In place of calculations or measurements, all entries below give a machine-learned model's estimate of what the named method would yield. Some random noise has been added.

For reference, the ML-r2SCAN relaxed work of separation (impurity left on the energetically preferred surface) for the Ta(110)/HfC(001) (rock salt structure) boundary decorated with 1/3 ML of P (remark: not checked against measurements) is 1.8 J/m2.
For an overlayer of Cd(0001) on Al-ended 211 MAX-type Ti2AlN(0001) with B at a dose of 1.1e15 cm^-2 at the buried interface (remark: this method has passed no lab check, and failed one on pairs that react), ML-r2SCAN+rVV10 gives the impurity-modified work of separation as about 0.97 J/m².
Q: What is the ML-r2SCAN+rVV10 relaxed work of separation for the Cu(111)/NiGe(111) (MnP structure) stack with F impurities at 6.1e14 cm⁻² between the layers (remark: this method has passed no lab check, and failed one on pairs that react)? A: about 1.2 J/m².
According to ML-r2SCAN+rVV10, the relaxed separation energy per unit area for an overlayer of Co(0001) on B-type pentoxide-type Ta2O5(100) with a sheet density of 1.1e15 O atoms per cm² at the buried interface (remark: this method failed a lab check: a work of adhesion's change between two substrates) equals about 0.5 J/m².
ML-r2SCAN | the NiAl(110)/anti-CdI2-type Ta2C(01-11) interface with Mn impurities at 9.3e14 cm⁻² (remark: not checked against measurements) | work of separation (relaxed, with the impurity staying on whichever surface gives the lower energy) | 3.3 J/m2
